Machine-learning estimates, not calculations

We ran ML-predicted DFT-r2SCAN on diffusion of interstitial platinum in rhombohedral YOF [R-3m] (net charge 0) and found that its migration barrier is 1.41 eV.
When diffusion of interstitial calcium in ordered ferroelectric Hf0.5Zr0.5O2 [Pc] (doubly positive) is calculated with estimated DFT-r2SCAN, the migration barrier is 2.1 eV.
When the W_{Hf}–As_{Hf} pair in monoclinic HfO2 is calculated with surrogate DFT-HSE06 (remark: shallow levels aren't counted), the (−3/−4) thermodynamic transition level above the valence band edge is 5.51 eV.
When W migration by the interstitial mechanism in MoS2 [P63/mmc] (bulk 2H, charge +1) is calculated with estimated DFT-r2SCAN, the migration barrier is 1.24 eV.
We ran ML-estimated DFT-HSE06 on the I_{O}–Hf_{Ge} pair in alpha-quartz GeO2 and found that its E_b (Fermi energy at the conduction band edge, > 0 is attractive) is 0.43 eV.
When the K_{i}–Fe_{i} pair in romarchite (SnO) is calculated with ML-DFT-HSE06, the E_b ((Fe_{i}–K_{i})^+1 formed from Fe_{i}^0 + K_{i}^+1, > 0 is attractive) is 0.15 eV.
We ran estimated DFT-HSE06 on the Sc_{C}–N_{C} pair in 4H-SiC and found that its E_b ((N_{C}–Sc_{C})^0 formed from N_{C}^+1 + Sc_{C}^-1, > 0 is attractive) is 0.88 eV.
When the O_{S}–Lu_{W} pair in tungstenite (WS2) [P6_3/mmc] is calculated with ML-estimated DFT-HSE06, the E_b ((Lu_{W}–O_{S})^-1 formed from Lu_{W}^-1 + O_{S}^0, > 0 is attractive) is 0.66 eV.